Compound & Space group & Theory & Remark & Result \\
\hline
ML HfS2 on a PtTe2 electrode & - & ML-r2SCAN+rVV10 with HSE06 band edges & this method failed a lab check & n-type Schottky barrier 0.25 eV \\
Tl6SeBr4 & P4/mnc & ML-r2SCAN and r2SCAN+rVV10 & - & static relative permittivity 20.4 \\
MnZn2S3 & Cmc21 & ML-r2SCANh & - & static relative permittivity 8.1 \\
Ta3AsN4O4 & Pbca & ML-r²SCAN & - & formation energy -1.73 eV atom⁻¹ \\